Crystal	Symmetry	Method	Result
cubic Ni2CuPt (311)	No. 225	ML-RPBE	DFT (RPBE) adsorption energy for Cl* -1.1 eV
tetragonal LuRu2Si2 (103)	No. 139	ML-RPBE	DFT (RPBE) adsorption energy for O* -1.2 eV
monoclinic Mg2BeS3 (010)	No. 9	ML-BEEF-vdW, on RPBE's structures	BEEF-vdW adsorption energy of OH 0.6 eV
orthorhombic GaPt (001)	No. 51	an ML model of the study of adsorption in HSE06 (starting from r²SCAN's structures)	ΔE_ads(HCOO) at the HSE06 level -1.0 eV
tetragonal Ce5Te4 (112)	No. 87	an ML model of the study of adsorption in HSE06 (starting from r²SCAN's structures)	DFT-HSE06 adsorption energy of atomic sulfur -3.0 eV
chalcopyrite CuBTe2 (110)	-	an ML model of the study of adsorption in HSE06 (starting from r²SCAN+rVV10's structures)	DFT-HSE06 adsorption energy of atomic oxygen 0.6 eV
orthorhombic BaCo2Ga5 (100)	No. 71	an ML model of the study of adsorption in HSE06 (starting from r²SCAN+rVV10's structures)	DFT-HSE06 adsorption energy of atomic oxygen -0.8 eV
triclinic ZnIn3AsS4 (010)	No. 1	ML-RPBE	DFT (RPBE) adsorption energy for N* 1.9 eV